ML-HSE06+SOC gives the ZnSe0.3125Te0.6875/In0.3125Al0.5625Ga0.125Sb interface, coherently strained to (001)-oriented Al0.3125Ga0.6875Sb (remark: this method failed a lab check) a hole barrier from the first layer into the second of -0.67 eV.
ML-HSE06+SOC gives the Si0.875Ge0.0625Sn0.0625/Hg0.125Zn0.875Se interface, coherently strained to (001)-oriented Si0.15625Ge0.84375 (remark: this method failed a lab check) a hole barrier from the first layer into the second of 0.71 eV.
ML-HSE06+SOC gives the In0.1875Ga0.8125N/Al0.9375Ga0.0625N interface, coherently strained to (0001)-oriented ZnO (remark: this method failed a lab check) a hole barrier from the first layer into the second of 0.58 eV.
ML-HSE06+SOC gives the In0.8125Ga0.1875As0.375P0.625/In0.3125Al0.6875As0.3125Sb0.6875 interface, coherently strained to (001)-oriented GaAs (remark: this method failed a lab check) a hole barrier from the first layer into the second of -0.79 eV.
ML-HSE06+SOC predicts that the In0.3125Ga0.6875P/Ge0.96875Sn0.03125 interface, coherently strained to (001)-oriented Si0.5Ge0.5 (remark: this method failed a lab check) has a hole barrier from the first layer into the second of -1.11 eV.
ML-HSE06+SOC predicts that the In0.4375Al0.5625P0.1875Sb0.8125/GaSb interface, coherently strained to (001)-oriented GaSb (remark: this method failed a lab check) has a hole barrier from the first layer into the second of -0.30 eV.
ML-HSE06+SOC predicts that the GaAs0.3125Sb0.6875/In0.1875Al0.8125As0.4375Sb0.5625 interface, coherently strained to (001)-oriented GaAs0.25Sb0.75 (remark: this method failed a lab check) has a hole barrier from the first layer into the second of 0.45 eV.
ML-HSE06+SOC predicts that the In0.125Ga0.875As/Al0.1875Ga0.8125As interface, coherently strained to (001)-oriented GaAs (remark: this method failed a lab check) has a hole barrier from the first layer into the second of 0.17 eV.